bilayer Nb₂PdSe₆ | ML-r²SCAN+rVV10 (remark: this method failed a lab check) | work of separation 0.355 J/m^2